Machine-learning estimates, not calculations

Q: What does ML-HSE06 give for Zn at a site normally held by Ge with Si on the Ge sublattice as its nearest neighbour in diamond-cubic Ge in Fd-3m?
A: The binding energy of the complex formed via Si_Ge(0) + Zn_Ge(-2) → Si_Ge–Zn_Ge(-2) is -0.05 eV.

Task: estimate the ML-HSE06 result for one W atom in place of a host Hf atom directly beside one Ag atom in place of a host Hf atom in monoclinic HfO2.
Answer: binding energy with the Fermi level at the host's own trapped hole's level -0.13 eV

Q: What does surrogate HSE06 give for Sn on Al's site next to interstitial H in sapphire (Al2O3)?
A: The binding energy when E_F lies at mid-gap is -0.33 eV.

Task: estimate the surrogate HSE06 result for I substituting for N immediately neighbouring La on the Ga sublattice in wurtzite GaN in P63mc.
Answer: neutral-state association energy 0.34 eV

Q: What does ML-HSE06 give for the nearest-neighbour pair of the Fe interstitial and a single Si vacancy in 4H-SiC?
A: The binding energy for E_F pinned at the valence band's top is 2.79 eV.

Task: estimate the estimated HSE06 result for a nearest-neighbor pair of a Zn_B substitution and a Be_B substitution in cubic BAs.
Answer: binding energy of the neutral pair 0.74 eV

Q: What does estimated HSE06 give for Cr at an interstitial site adjacent to Ga occupying one Cd site in zinc-blende CdTe?
A: The binding energy for E_F pinned at the valence band's top is -0.53 eV.

Task: estimate the estimated HSE06 result for B on Sn's site next to Si on Sn's site in cassiterite (SnO2).
Answer: binding energy of the complex formed via B_Sn(+1) + Si_Sn(+1) → B_Sn–Si_Sn(+2) 0.88 eV

Task: estimate the estimated HSE06 result for a nearest-neighbor pair of a Ga atom at an interstitial site and an As atom occupying a Ga site in monoclinic Ga2O3.
Answer: energy lowering upon pairing, As_Ga(+2) + Ga_i(+3) → As_Ga–Ga_i(+5) -1.82 eV

Task: estimate the estimated HSE06 result for a nearest-neighbor pair of an extra, interstitial Be atom and Ti at a Zr site in m-ZrO2.
Answer: binding energy (attraction positive) for Ti_Zr(0) + Be_i(+2) → Ti_Zr–Be_i(+2) 0.41 eV

Q: What does estimated HSE06 give for a nearest-neighbor pair of a N atom at an interstitial site and S replacing an As atom in zinc-blende GaAs?
A: The fixed-charge binding energy (q = 0) is 0.88 eV.

Task: estimate the ML-estimated HSE06 result for a single Cu interstitial and the P-on-Si substitution side by side in α-quartz SiO2.
Answer: binding energy (positive if they attract) (P_Si(-1) + Cu_i(-1) → P_Si–Cu_i(-2)) 0.47 eV

Q: What does ML-HSE06 give for interstitial Li paired with substitutional W on the B site at nearest-neighbour distance in bulk hexagonal BN?
A: The energy lowering upon pairing, W_B(-1) + Li_i(0) → W_B–Li_i(-1) is 2.57 eV.

Task: estimate the ML-estimated HSE06 result for a single C interstitial next to a single Na interstitial in wurtzite AlN.
Answer: binding energy with pair and constituents neutral 3.28 eV

Q: What does ML-estimated HSE06 give for an O atom occupying a Si site beside N substituting for Si in diamond cubic Si?
A: The complex binding energy for total charge 0 is 2.67 eV.

Q: What does estimated HSE06 give for a complex of substitutional Ti on the Mg site and Zn at a site normally held by Mg at nearest-neighbour separation in rock-salt MgO?
A: The binding energy (attraction positive) for Ti_Mg(+2) + Zn_Mg(0) → Ti_Mg–Zn_Mg(+2) is 0.2 eV.

Q: What does ML-predicted HSE06 give for S on O's site next to Se on O's site in rutile TiO2 in P42/mnm?
A: The binding energy with pair and constituents neutral is 0.1 eV.

Q: What does ML-estimated HSE06 give for substitutional Li on the Si sublattice beside Hf at a Si site in β-Si3N4?
A: The energy gain upon Hf_Si(0) + Li_Si(-3) → Hf_Si–Li_Si(-3) is 0.45 eV.

Q: What does ML-predicted HSE06 give for Fe at a La site paired with Ge on the La site in hexagonal La2O3?
A: The binding energy (Fermi level at mid-gap) is 0.3 eV.

Q: What does surrogate HSE06 give for a complex of lanthanum at a silicon site and tantalum substituting for hafnium in HfSiO4 in I41/amd?
A: The binding energy for La_Si(+2) + Ta_Hf(+1) → La_Si–Ta_Hf(+3) is -0.1 eV.

Task: estimate the estimated HSE06 result for a complex of Ti substituting for Zn and the In-on-Zn substitution at nearest-neighbour separation in wurtzite ZnO.
Answer: binding energy (positive if they attract) (In_Zn(+1) + Ti_Zn(+1) → In_Zn–Ti_Zn(+2)) -0.46 eV

Q: What does surrogate HSE06 give for one Ta atom in place of a host Zn atom in the first coordination shell of one Li atom in an interstitial position in zinc-blende ZnSe in F-43m?
A: The charge-conserving binding energy for Ta_Zn(-1) + Li_i(+1) → Ta_Zn–Li_i(0) is 0.64 eV.

Q: What does ML-HSE06 give for a nearest-neighbor pair of Ge replacing a Ga atom and Ca on the Ga site in InGaZnO4 in P2/m (an ordered alloy)?
A: The binding energy (positive if they attract) (Ca_Ga(0) + Ge_Ga(+1) → Ca_Ga–Ge_Ga(+1)) is 0.18 eV.